Surrogate-model predictions (not simulated directly).

Calculations on Fe8OSe4Mo3 in R-3m with ML-r²SCAN yield an absorptive part ε_2 of the complex permittivity for 633 nm light of 20.3. Calculations on Fe2Sn9Zn in P4/mmm with ML-r²SCAN yield an absorptive part ε_2 of the complex permittivity for 633 nm light of 31.9.